Figure 3. Structure of ReSeO (P4/nmm), whose ML-estimated cell parameter c is 5.9 angstroms.
In LaSbS$_{4}$ the ML-estimated static relative permittivity is 14.0 at room temperature.
Among its properties, Y$_{5}$Co$_{24}$ has an ML-estimated formation enthalpy of -0.15 eV/atom.
Recall that the ML-estimated formation enthalpy of AsClF8 is -1.52 eV atom⁻¹.